Estimated by a model fitted to DFT

{"formula": "SiC", "sg": "F-43m", "case": "Ni migration by the vacancy mechanism, 3C, on Si's site, paired with a vacancy of Si, charge 0", "xc": "estimated r²SCAN", "migration barrier [eV]": 4.63}
{"formula": "hafnium oxide", "sg": "P2_1/c", "case": "interstitial Ru diffusion, monoclinic, q = +1", "xc": "estimated HSE", "migration barrier [eV]": 3.19}
{"formula": "zirconia", "sg": "P4_2/nmc", "case": "interstitial Mn diffusion, tetragonal, q = +1", "xc": "ML-estimated r²SCAN", "migration barrier [eV]": 1.93}